ML estimates.

film of B1 LiH(100) on trigonal PtSe2(0001) by ML-r2SCAN+rVV10 (remark: this method failed a lab check) => interfacial work of separation 0.37 J/m2
film of tetragonal TiAl3(112) on orthorhombic YAlO3(100) by ML-r2SCAN+rVV10 (remark: this method failed a lab check) => interfacial work of separation 1.49 J/m2
film of cubic ZrRu(110) on orthorhombic Ru2Si(010) by ML-r2SCAN+rVV10 (remark: this method failed a lab check) => interfacial work of separation 4.90 J/m2
R-3m NaErS2(10-14) on Pnnm InS(010) by ML-r2SCAN+rVV10 (remark: this method failed a lab check) => interfacial work of separation 0.66 J/m2